Machine-learning estimates, not calculations

We ran surrogate r2SCAN+rVV10 on P-3m1 TiTe2(0001) on R-3 ZnPdF6(12-32) (remark: this method failed a lab check: work of separation) and found that its interfacial work of separation is 0.48 J/m^2.
We ran surrogate r2SCAN+rVV10 on Fm-3m Ag(100) on Pbcn V2C(010) and found that its interfacial work of separation is 2.5 J/m^2.
We ran surrogate r2SCAN+rVV10 on hexagonal FeSn(10-10)/hexagonal Li₃As(10-10) (remark: this method failed a lab check: work of separation) and found that its interfacial work of separation is 0.91 J/m^2.
We ran surrogate r2SCAN+rVV10 on cubic SrPd₂(111)/hexagonal YCu₅(10-10) and found that its interfacial work of separation is 2.19 J/m^2.